CaAgNiReO6 in P21 | ML-r2SCAN+U | electron effective mass m*: 4 m_e
monoclinic Ga2GeB2O8 in No. 14 | ML-DFT-r2SCAN | electron effective mass m*: 0.4 m_e
orthorhombic Sr5CaTe3Ir4O24 in No. 36 | ML-DFT-r2SCAN | electron effective mass m*: 10 m_e
CdMgTeSe in Cc | ML-r2SCAN+rVV10 | electron effective mass m*: 0.17 m_e